According to ML-r2SCAN with HSE06 band edges, a magnesium-for-gadolinium substitution in Li2Gd2O7 (Fd-3m) (remark: further charges may be stable) has a (0/-1) defect level above the top of the valence band of 1.2 eV.
According to ML-r2SCAN with HSE06 band edges, Br on F's site in Na2OsF7 (Pnna) (in the growth that favours it most) (remark: further charges may be stable) has a defect formation energy at mid-gap of 1.0 eV.
At the ML-r2SCAN+rVV10 with HSE06 band edges level, CuAu(101) on LiGaO2(010) (β-NaFeO2 structure) shows an n-type Schottky barrier height of 2.0 eV.
According to ML-r2SCAN+rVV10, a R-3c InF3 (10-11)/Fm-3m HgF2 (100) junction (remark: this method failed a lab check) has a work of separation (WoS) of 1.4 J m-2.